* Zn<sub>2</sub>Sc (space group Fd-3m): ML-r²SCAN predicted band-gap energy 0.00 eV